These calculated values have been blurred a little, so none is exact

approximate HSE06 predicts that the N_O-H_i pair in alpha-Al2O3 (R-3c) has a binding energy (positive if they attract) (between neutral defects) of 5.42 eV.
approximate DFT-HSE06 gives an As substitutional on Si adjacent to a vanadium substitutional on Si in 4H-SiC a transition level ε(0/1+) measured from the VBM of 1.94 eV.
approximate HSE06 predicts that the Ge_Al-O_N complex in wurtzite AlN has a +2/0 charge-state transition energy above the VBM of 3.14 eV.
approximate HSE06 gives the 1NN complex of the H interstitial with Si occupying one In site in zinc-blende InP (F-43m) a pair binding energy for a Fermi level at the valence band's top of 0.28 eV.
approximate HSE06 predicts that Ga on Si's site next to interstitial H in zinc-blende SiGe (an ordered alloy) has a binding energy (positive if they attract) (Fermi level at the valence band's top) of 0.91 eV.
approximate HSE06 predicts that Al in place of one Hf atom paired with a Sr_Hf substitution in polar orthorhombic HfO2 (remark: the host may rearrange around Al_Hf–Sr_Hf(0)) has a binding energy of the 0 complex of 1.35 eV.
approximate HSE06 predicts that the V_O defect and Y substituting for La on neighbouring sites in A-La2O3 has a binding energy (positive if they attract) (Y_La(0) + v_O(+1) → Y_La–v_O(+1)) of -0.08 eV.
approximate HSE06 predicts that Pt on the Si sublattice and an interstitial C atom on neighbouring sites in diamond cubic Si (Fd-3m) (remark: Pt_Si–C_i can rearrange into a lower defect; at or just beyond a band edge in HSE06) has a location of ε(-1/-2) above the valence band edge of 1.11 eV.
approximate HSE06 gives N occupying one O site immediately neighbouring a single O vacancy in InGaZnO4 (P2/m) (an ordered alloy) a binding energy (positive if they attract) (N_O(-1) + v_O(0) → N_O–v_O(-1)) of 0.26 eV.
approximate HSE06 gives a complex of substitutional Be on the B sublattice and an O atom occupying a N site in cubic BN a charge-neutral pair binding energy of 7.02 eV.
approximate r2SCAN gives Co migration by the interstitial mechanism in MgO (Fm-3m) (rock-salt, charge 0, unpaired electrons: 1) a migration barrier (in all three dimensions) of 0.14 eV.
approximate r2SCAN gives O_C–V_C pair in TiC (rock-salt) a migration barrier (in all three dimensions) of 3.01 eV.
approximate HSE06 gives Ga on Sn's site next to Ta on Sn's site in rutile SnO2 (P42/mnm) an energy of the +1/0 transition above the valence band top of 0.02 eV.
approximate HSE06 predicts that Y_Ti bound to a nearest-neighbour Ti vacancy in the -5 charge state in TiO2 (I41/amd) (anatase) (remark: The guest and the vacancy have formal charges of one sign, so they may repel, and be kept together only by the definition) has an energy barrier for diffusion (excluding formation) (along [0 1 0]) of 2.06 eV.
approximate HSE06 predicts that the nearest-neighbour configuration of substitutional Mn on the Ga site and an empty Ga lattice site in wurtzite GaN (P63mc) has a ε(+1/0) above the valence band maximum of 1.07 eV.
approximate HSE06 predicts that lanthanum replacing a zirconium atom next to titanium replacing a hafnium atom in HfZrO4 (Pc) (an ordered alloy) has an association energy for La_Zr(0) + Ti_Hf(0) → La_Zr–Ti_Hf(0) of 0.33 eV.